ML estimates for possibly hypothetical materials (not calculations):

amorphous Sb45La39Sc10Ta6 oxide was studied in ML-HSE06 (remark: a learned potential made the glass), where its estimated band gap including tail states equals 4.40 eV.
Within ML-r²SCAN, Ba5Y8Zn4O21 (I4/m) is found to have a hole effective mass of 1.74 mₑ.
Within ML-r2SCAN with HSE06 band edges, a film of CaAl2 on CdSe(0001) (remark: this method failed a lab check) is found to have an n-SBH of -0.63 eV.
Co1 Pt1 S4 (P2/m, #10) was studied in ML-r2SCAN+rVV10, where its elastic shear modulus equals 34.1 GPa.
Within ML-r2SCAN+rVV10 with HSE06 band edges, trigonal SrMg2N2(0001) covered by cubic AlSb(111)B is found to have a VBO (film − the substrate) of 0.73 eV.
Within ML-r²SCAN, largely disordered ReW on amorphous HfO2 (remark: a learned potential made the glass) is found to have an ideal work of separation with unrelaxed surfaces of 3.05 J/m2.
Within ML-r2SCAN+rVV10, amorphous Sn81Ga15In4 oxide (remark: a learned potential made the glass) is found to have a Young's modulus E of 129 GPa.
cubic IrP3(110) covered by orthorhombic Mg2SiO4(101) was studied in ML-r2SCAN+rVV10 (remark: this method failed a lab check), where its W_sep equals 1.54 J/m2.
Within an ML model of a dielectric-dependent hybrid + spin-orbit coupling, the La0.5Y0.5Al0.5In0.5O3–BiAlO3 heterointerface, pseudomorphic on LaGa0.25Sc0.75O3(001) (remark: this method failed a lab check) is found to have a CBO (second layer − the first layer) of -2.51 eV.
Within ML-r2SCAN on a learned potential's paths, interstitial rhodium (Rh_i) diffusion in Pt4 Rh1 Ti5 (P4/mmm, #123) (path: the easiest) is found to have a migration barrier Em of 0.80 eV.
amorphous boron-carbon (62 at.% B and 38 at.% C, ρ = 2.778 g/cm³) was studied in ML-r2SCAN+rVV10 (remark: a learned potential made the glass), where its formation energy E_f equals 0.35 eV per atom.
Ag1 O1 Se2 Sr1 Y1 (Cmcm, #63) was studied in ML-r²SCAN (remark: without LO-TO splitting), where its highest Γ-point phonon frequency equals 458 cm^-1.
B24 Lu1 S48 Sc7 (Pm, #6) was studied in ML-r2SCAN+rVV10, where its effective mass of electrons equals 3.3 mₑ.
A sulfur-on-phosphorus substitution in Au1 P4 (P41212, #92) was studied in ML-HSE06 (remark: further charges may be stable), where its (-1/0) CTL above the VBM equals 1.14 eV.
a Cr2 Fe1 Pt9(211) slab (P4/mmm, #123) was studied in ML-r²SCAN, where its work function Φ equals 5.08 eV.
β-In0.5Ga1.5O3/β-Al1.25In0.25Ga0.5O3 on β-In0.25Ga1.75O3(−201) was studied in an ML model of a dielectric-dependent hybrid + spin-orbit coupling (remark: this method failed a lab check), where its CBO (second layer − the first layer) equals 0.82 eV.
Ag1 Rh1 S2 (P63/mmc, #194) was studied in ML-r²SCAN, where its elastic shear modulus equals 25.3 GPa.
the RhSi(001)–Cu(001) interface was studied in ML-r2SCAN+rVV10 (remark: this method failed a lab check), where its W_sep equals 2.98 J/m2.
Mo1 O32 W7 Zn16 (C2, #5) was studied in ML-r2SCAN+U, where its elastic shear modulus equals 36.9 GPa.
a-Si-P-La-O (cation ratio Si:P:La = 73:18:9) was studied in ML-r2SCAN+rVV10 (remark: a learned potential made the glass), where its mass per unit volume equals 2.65 g/cm^3.
Within ML-r2SCAN+rVV10, a-Ga-Zn-Sn-O (cation ratio Ga:Zn:Sn = 54:32:14) (remark: a learned potential made the glass) is found to have a formation energy E_f of -1.84 eV per atom.
Within an ML model of the study of a defect (r2SCAN, against HSE06's band edges, with one trapped carrier's self-interaction removed), an antimony-on-germanium substitution in Cu2 Ge1 O3 (Cc, #9) (remark: further charges may be stable) is found to have a defect formation energy at mid-gap under the most favorable growth conditions of 1.04 eV.
The (010) surface of HfZr2Pd4P4 (Pm) was studied in ML-r²SCAN, where its work function Φ equals 4.35 eV.
Within ML-r2SCAN+U, Ni1 O24 P6 Zr4 (Pc, #7) is found to have a hole effective mass of 17.4 mₑ.
Within ML-r²SCAN, Hf8W9SnB36 (R-3m) is found to have a formation enthalpy of -0.61 eV per atom.
Within ML-r2SCAN on a learned potential's paths, Y migration by the interstitial mechanism in Y2MoO6 (P21/c) (charge: 3, path: the easiest) is found to have a migration barrier Em of 1.33 eV.
a-Hf-Ti-La-O (cation ratio Hf:Ti:La = 64:32:4) was studied in ML-r2SCAN+rVV10 (remark: a learned potential made the glass), where its Young's modulus E equals 138 GPa.
amorphous Si55Y38Ti7 oxide was studied in ML-r²SCAN (remark: a learned potential made the glass), where its estimated band gap including tail states equals 3.54 eV.
Sn on Sb's site in CdSb2 (P21) was studied in an ML model of the study of a defect (r2SCAN, against HSE06's band edges) (remark: further charges may be stable), where its defect formation energy at mid-gap under the most favorable growth conditions equals 0.52 eV.
Zr(0001) on ZrO2-ended BaZrO3(001) (cubic perovskite structure) was studied in ML-r2SCAN+rVV10 with HSE06 band edges, where its n-SBH equals 0.63 eV.
F-43m HoNiSb(110) on I41/amd YVO4(100) was studied in ML-r2SCAN+rVV10 (remark: this method failed a lab check), where its W_sep equals 1.29 J/m2.
a Cu2 K1 Ni2 S3(100) slab (P4mm, #99) was studied in ML-r²SCAN, where its work function Φ equals 4.14 eV.